Calculated results with some random noise added

Formula  Space group  Case  Functional  Remark  Result
beryllium monoxide  P6$_3$mc, No. 186  migration of the As interstitial, wurtzite, 1- charge state  approximate r2SCAN meta-GGA  -  migration barrier (in all three dimensions) 1.11 eV
diindium trioxide  Ia$\bar{3}$, No. 206  migration of the Co interstitial, bixbyite, 2+ charge state, unpaired electrons: 3  approximate HSE06 hybrid DFT  -  migration barrier (in all three dimensions) 0.63 eV
scandium sesquioxide  Ia$\bar{3}$, No. 206  vacancy-mediated N diffusion on the O sublattice, bixbyite, 1- charge state  approximate r2SCAN meta-GGA  -  migration barrier (in all three dimensions) 3.06 eV
AlAs  F-43m  O migration by the interstitial mechanism, zinc-blende, charge 0  approximate HSE06 hybrid DFT  The program warned of excitonic_instability at the lowest form or on the highest hop, so an electronic state may not be the lowest  migration barrier (in all three dimensions) 1.92 eV
zinc monosulfide  F$\bar{4}$3m, No. 216  migration of the F interstitial, zinc-blende, 1- charge state  approximate r2SCAN meta-GGA  -  migration barrier (in all three dimensions) 1.3 eV
ZnTe  F-43m  Mg migration by the interstitial mechanism, zinc-blende, charge +2  approximate r2SCAN meta-GGA  -  migration barrier (in all three dimensions) 0.5 eV
ZrSiO4  I41/amd  C migration by the interstitial mechanism, zircon-type, charge +4  approximate HSE06 hybrid DFT  -  migration barrier (along [0 0 1]) 2.44 eV
HfO2  P21/c  Ag migration by the interstitial mechanism, monoclinic, charge +1  approximate HSE06 hybrid DFT  -  migration barrier (in all three dimensions) 3.01 eV